## melt-quenched amorphous Al₀.₄₆Mg₀.₃₅Si₀.₁₉O₁.₄₂
an ML model of a learned potential results
mass per unit volume: 2.76 g cm⁻³

## a-Ga₀.₇₃Ge₀.₁₈Si₀.₀₉
an ML model of a learned potential results
mass per unit volume: 4.68 g cm⁻³

## amorphous Si86Sr14 oxynitride with 22% N
an ML model of a learned potential results
mass per unit volume: 2.77 g cm⁻³

## amorphous Si60Mg24Ti16 oxynitride with 33% N
an ML model of a learned potential results
mass per unit volume: 2.87 g cm⁻³

## melt-quenched amorphous titanium silicon oxynitride (Ti₀.₅₅Si₀.₄₅O₁.₈₅₄N₀.₀₉₈)
an ML model of a learned potential results
mass per unit volume: 3.16 g cm⁻³

## melt-quenched amorphous Al₀.₄₆La₀.₂₈Ti₀.₂₆O₁.₆₃
an ML model of a learned potential results
mass per unit volume: 4.45 g cm⁻³

## melt-quenched amorphous tantalum silicon lanthanum oxynitride (Ta₀.₅₄Si₀.₂₄La₀.₂₂O₁.₆₈N₀.₃₂)
an ML model of a learned potential results
mass per unit volume: 6.09 g cm⁻³

## melt-quenched amorphous silicon aluminum yttrium oxynitride (Si₀.₈₇Al₀.₀₈Y₀.₀₅O₀.₉₈₈N₀.₆₃₂)
an ML model of a learned potential results
mass per unit volume: 2.79 g cm⁻³

## melt-quenched amorphous Y₀.₅₅Si₀.₃₆Ti₀.₀₉O₁.₇₃
an ML model of a learned potential results
mass per unit volume: 4.14 g cm⁻³

## melt-quenched amorphous S₀.₈₁Ge₀.₁₁Si₀.₀₈
an ML model of a learned potential results
mass per unit volume: 2.01 g cm⁻³

## amorphous Si63Al37 oxynitride with 26% N
an ML model of a learned potential results
mass per unit volume: 2.66 g cm⁻³

## melt-quenched amorphous magnesium silicon lanthanum oxynitride (Mg₀.₇Si₀.₂₇La₀.₀₃O₁.₀₆₇N₀.₁₄₅)
an ML model of a learned potential results
mass per unit volume: 3.02 g cm⁻³